Machine-learning estimates, not calculations

Calculations on Pm-3m TbMg(111) on P63/mmc Re(0001) with surrogate r2SCAN+rVV10 yield a work of separation of 3.15 J m⁻².
With surrogate r2SCAN+rVV10, we obtain for an YIr₂(100)/RbF(100) junction (remark: this method failed a lab check: work of separation) a work of separation of 0.82 J m⁻².
Calculations on a ZrTe₃(10-1)/Al(110) junction with surrogate r2SCAN+rVV10 yield a work of separation of 1.07 J m⁻².
With surrogate r2SCAN+rVV10, we obtain for a V₃Ge(111)/K₃As(10-10) junction (remark: this method failed a lab check: work of separation) a work of separation of 1.03 J m⁻².
Calculations on Im-3m Li(110) on I4/mmm Pt2Si(112) with surrogate r2SCAN+rVV10 yield a work of separation of 2.77 J m⁻².
Calculations on Os(0001) on BaWO4(101) (scheelite structure) with surrogate r2SCAN+rVV10 (remark: this method failed a lab check: a work of adhesion's change between two substrates) yield a work of separation of 0.64 J m⁻².
With surrogate r2SCAN+rVV10, we obtain for an Y₄C₅(010)/TlInS₂(0001) junction (remark: this method failed a lab check: work of separation) a work of separation of 1.54 J m⁻².
With surrogate r2SCAN+rVV10, we obtain for a PbS(100)/TbPO₄(110) junction a work of separation of 0.46 J m⁻².
Calculations on a TaC(100)/YMg(110) junction with surrogate r2SCAN+rVV10 yield a work of separation of 2.62 J m⁻².
With surrogate r2SCAN+rVV10, we obtain for the Zr(0001)–HfN(001) interface (remark: this method has passed no lab check, and failed one on pairs that react) a work of separation of 3.38 J m⁻².
Calculations on Cmcm Zr3AlN(021) on Fm-3m HoTe(100) with surrogate r2SCAN+rVV10 yield a work of separation of 1.84 J m⁻².
Calculations on I-4 ZnAl2Se4(100) on Pna21 MgGeN2(010) with surrogate r2SCAN+rVV10 yield a work of separation of 0.43 J m⁻².
Calculations on the Pd(111)–TiSi(210) interface with surrogate r2SCAN+rVV10 (remark: this method has passed no lab check, and failed one on pairs that react) yield a work of separation of 4.13 J m⁻².
Calculations on a Ti₈Se₃(001)/TlBr(110) junction with surrogate r2SCAN+rVV10 (remark: this method failed a lab check: work of separation) yield a work of separation of 1.25 J m⁻².
With surrogate r2SCAN+rVV10, we obtain for a BaZrN₂(001)/InGaP₂(100) [zincblende (110)] junction a work of separation of 0.65 J m⁻².
With surrogate r2SCAN+rVV10, we obtain for I4/m Nb5Se4(110) on Fm-3m Al(100) a work of separation of 1.3 J m⁻².